Formula  Space group  Method  Interband ε2 at 5 eV
NdSn6Bi2  C2/m, #12  ML-r2SCAN+rVV10  4.56
V6TiAu  Cmmm  ML-r2SCAN  7.76
Mn2OSb  C2/c, #15  ML-r2SCAN  6.85
Zr5Rh2  C2/c  ML-r2SCAN  10.3
Ti4Be5Si3  Amm2, #38  ML-r2SCAN  11.5
Ca6La3Mg8Ga12Cu4  Immm, #71  ML-r2SCAN  5.49
Mg15Al9Fe16Cu24Ag6  R3m, #160  ML-r2SCAN  5.76
Fe6RhTb  Cmmm  ML-r2SCAN  6.63
La2Ni3PdAs4  R3, #146  ML-r2SCAN  9.1
CeCuAs2  P4/nmm, #129  ML-r2SCAN  9.3
SrPdAu  Pmma, #51  ML-r2SCAN  4.50
Nb5VSn2  P-4m2, #115  ML-r2SCAN  9.9
WPt9Sn2  C2/m, #12  ML-r2SCAN  8.35
Sr4Pd2In5  P2/m, #10  ML-r2SCAN  3.82
Cu2As  P4/nmm, #129  ML-r2SCAN  8.47
AcSnGe  I41md, #109  ML-r2SCAN  7.60
Sc2Ru2Si2C  C2/m, #12  ML-r2SCAN  9.0
PdAu2ZnIn  P-4m2, #115  ML-r2SCAN  5.13
Ta2Sn  P63/mmc, #194  ML-r2SCAN  12.5
C2Fe3Pt  P63/mmc, #194  ML-r2SCAN  9.4
Sc3Cu2Ni  P1, #1  ML-r2SCAN  7.80
Mn7Ac  Im-3m, #229  ML-r2SCAN  7.93
GeBiO2  R-3m, #166  ML-r2SCAN+rVV10  2.62
Ta10Au  I4/mmm  ML-r2SCAN  13.9